ML-r2SCAN meta-GGA predicts that La12Co3Ag10Sb2S3 [P312] has a plasma frequency ω_p of 1.63 eV.
ML-r2SCAN meta-GGA gives amorphous As95Al5 oxide (remark: a learned potential made the glass) an energy of formation per atom of -1.84 eV per atom.
ML-HSE06 + SOC gives a GaAs/AlxGa1−xAs (x = 0.375) heterostructure, (001) orientation, at the in-plane lattice constant of AlAs0.25P0.75 (remark: this method failed a lab check) a ΔE_v (GaAs relative to Al0.375Ga0.625As) of 0.23 eV.
ML-r2SCAN+U predicts that AgNiVO4 [P-1] (at 300 K) has an isotopically pure κ_ph of 2.00 W/(m·K).